# Surrogate-model predictions (not calculations)

We ran ML-r2SCAN on Ag and Sn on each other's sites in Sr2AgSn3Al4 [P-4m2] (charge: 0) and found that its energy cost of swapping two nearby atoms is -0.03 eV.
We ran ML-r²SCAN+rVV10 on Al and Ag on each other's sites in AgAlTe2 [I-42d] (charge: 0) and found that its energy cost of swapping two nearby atoms is 1.16 eV.